Values estimated by a neural network (not first-principles results):

PdI2Cl6 in C2/c | ML-r2SCAN+rVV10 | mh*: 2.9 m_e
a-InGeAs (atomic ratio In:Ge:As = 14:3:83) | ML-r2SCAN+rVV10 (remark: a learned potential made the glass) | modulus of elasticity: 37 GPa
In0.0625Al0.0625Ga0.875Sb/In0.3125Al0.6875As0.1875Sb0.8125 on GaSb(001) | ML-HSE06 + SOC (remark: this method failed a lab check) | VBO (In0.0625Al0.0625Ga0.875Sb relative to In0.3125Al0.6875As0.1875Sb0.8125): 0.3 eV
AgCuCdGeSe4 in I-4, substitutional strontium impurity at the silver site | ML-r2SCAN+rVV10 with HSE06 band edges (remark: further charges may be stable) | transition level ε(+/0) measured from the VBM: 0.8 eV
SrLa2Ta2O9 in Cmc2_1, lanthanum–strontium anti-site defect pair, charge: 0 | ML-r2SCAN meta-GGA | formation energy of a close antisite pair: 0.1 eV
Bi (0001)/La2SiO5 (100) | ML-r2SCAN+rVV10 with HSE06 band edges | electron injection barrier: 3.3 eV
C8H18F2Mn2S2 in P2_1/c | ML-r2SCAN+rVV10 | electron effective mass m*: 7 m_e
Pr2MnTiO6 in P21/c | ML-HSE06 hybrid DFT (remark: 4f levels left out) | estimated bandgap: 3.2 eV
LaMg6Ag6 in Immm | ML-r2SCAN meta-GGA | enthalpy of formation: -0.2 eV/atom
CuAu (101)/SrSnO3 (001) | ML-r2SCAN+rVV10 (remark: this method failed a lab check) | W_sep: 1.3 J/m²
Cr4(V4Al13)(VAl4)(V2Al7) in P-1 | ML-r2SCAN+U | enthalpy of formation: -0.2 eV/atom
(1-32)-oriented InGa2S4 surface in P1, from the bulk band edges | ML-r2SCAN+rVV10 | ionisation energy: 6.4 eV